Approximate values: calculated results with some random noise added.

The approximate DFT-r2SCAN value of the energy of the lowest-lying structure found with net charge 0 and pair distance 3.82 Å, referenced to the closest pair for F on O's site next to N on O's site in rutile GeO2 (P42/mnm) is about 0.43 eV.
Approximate DFT-r2SCAN predicts the energy of the lowest-lying structure found with net charge +1 and pair distance 3.89 Å, referenced to the closest pair for a carbon–phosphorus defect pair (C$_\text{Si}$–P$_\text{Si}$) in beta-Si$_3$N$_4$ to be about 0.30 eV.
Next is a carbon–tungsten defect pair (C$_\text{O}$–W$_\text{Hf}$) in HfZrO$_4$ (Pc, no. 7, alloy with ordered site occupancy), where approximate DFT-r2SCAN puts the energy of the lowest-lying structure found with net charge 0 and pair distance 4.81 Å, referenced to the closest pair at 2.7 eV.
For an aluminum–indium defect pair (Al$_\text{Sn}$–In$_\text{Sn}$) in rutile SnO$_2$ (P4$_2$/mnm, no. 136), the energy of the lowest-lying structure found with net charge -2 and pair distance 4.76 Å, referenced to the closest pair expected from approximate DFT-r2SCAN is about -0.11 eV.
Approximate DFT-r2SCAN predicts the energy of the lowest-lying structure found with net charge -2 and pair distance 4.98 Å, referenced to the closest pair for a vacancy of Hf next to a vacancy of O in monoclinic HfO2 (P21/c) to be about 1.8 eV.
Within the approximate DFT-r2SCAN approximation, the energy of the lowest-lying structure found with net charge 0 and pair distance 3.22 Å, referenced to the closest pair for F on O's site next to Mg on Al's site in α-Al2O3 (R-3c) takes the value about 0.38 eV.
According to approximate DFT-r2SCAN, the energy of the lowest-lying structure found with net charge +1 and pair distance 5.68 Å, referenced to the closest pair for a carbon–phosphorus defect pair (C$_\text{Ge}$–P$_\text{Ge}$) in Ge-I equals -0.07 eV.
Note that the approximate DFT-r2SCAN energy of the lowest-lying structure found with net charge +1 and pair distance 4.52 Å, referenced to the closest pair for Ga on Ti's site next to a vacancy of O in rutile TiO2 (P42/mnm) (remark: sensitive to the host's soft mode) is 0.4 eV.
According to approximate DFT-r2SCAN, the energy of the lowest-lying structure found with net charge +2 and pair distance 5.35 Å, referenced to the closest pair for a germanium–hafnium defect pair (Ge$_\text{Y}$–Hf$_\text{Y}$) in C-type Y$_2$O$_3$ equals 0.0 eV.
Within approximate DFT-r2SCAN, the energy of the lowest-lying structure found with net charge -2 and pair distance 4.37 Å, referenced to the closest pair for a carbon–calcium defect pair (C$_\text{N}$–Ca$_\text{Al}$) in wurtzite AlN (P6$_3$mc, no. 186) comes to -0.55 eV.
Turning to a fluorine–lithium defect pair (F$_\text{O}$–Li$_\text{Ga}$) in β-Ga$_2$O$_3$, the approximate DFT-r2SCAN energy of the lowest-lying structure found with net charge -1 and pair distance 4.29 Å, referenced to the closest pair amounts to 1.1 eV.
Approximate DFT-r2SCAN predicts the energy of the lowest-lying structure found with net charge +1 and pair distance 3.22 Å, referenced to the closest pair for a fluorine–lanthanum defect pair (F$_\text{O}$–La$_\text{Al}$) in sapphire (Al$_2$O$_3$) to be 0.63 eV.
